- NaGaSeF2 (#36): ML-r2SCAN+rVV10 shifted to the HSE06 gap ideal solar cell efficiency for a 0.5 μm thick absorber with direct absorption only 0.2 %